Machine-learning estimates, not calculations

Formula, Symmetry, System, Functional, Result
zinc-blende InP, -, H_i defect immediately neighbouring Cl at a site normally held by P, ML-predicted HSE06, binding energy associated with Cl_P(+2) + H_i(+1) → Cl_P–H_i(+3) -0.5 eV
"Hf0.5Zr0.5O2 in hafnia's polar orthorhombic form, with Hf and Zr in alternate (001) planes", -, Y in place of one Hf atom beside Be replacing a Hf atom, ML-predicted HSE06, fixed-charge binding energy for Be_Hf(+1) + Y_Hf(0) → Be_Hf–Y_Hf(+1) 1.33 eV
hexagonal GaN, -, Cd on the Ga site next to substitutional Hf on the Ga sublattice, ML-estimated HSE06, binding energy evaluated at the valence band's top 0.16 eV
corundum (Al2O3), -, Be at a site normally held by Al and substitutional Na on the Al site side by side, surrogate HSE06, "binding energy, neutral complex from neutral partners 1.31 eV"
β-Ga2O3, -, N_O-O_i pair, ML-HSE06, defect-pair binding energy for N_O(0) + O_i(0) → N_O–O_i(0) 0.65 eV
rhombohedral LaAlO3, R-3c, one Cl atom in an interstitial position directly beside a vacant La site, ML-HSE06, binding energy of the 0 complex 3.25 eV
zinc-blende ZnSe, -, lithium at a zinc site next to sulfur in place of one selenium atom, surrogate HSE06, binding energy (positive if they attract) (Fermi level at the valence band's top) 0.18 eV
germanium, -, first-neighbour pair formed by Si substituting for Ge and In occupying one Ge site, estimated HSE06, charge-neutral pair binding energy 0 eV
cubic CaF2, -, Li interstitial beside As in place of one F atom, ML-HSE06, binding energy associated with As_F(+3) + Li_i(+1) → As_F–Li_i(+4) -0.77 eV
zinc-blende GaSb, -, As_Ga-Nb_Ga pair, ML-predicted HSE06, reaction energy gain for As_Ga(+1) + Nb_Ga(0) → As_Ga–Nb_Ga(+1) 0.08 eV
2H-WS2, -, Sn on W's site next to a vacancy of S, ML-predicted HSE06, defect-pair binding energy for Sn_W(-1) + v_S(0) → Sn_W–v_S(-1) 0.78 eV
monoclinic ZrO2, -, Nb occupying one Zr site and Ba at a site normally held by Zr side by side, ML-predicted HSE06, pair binding energy at total charge -2 0.2 eV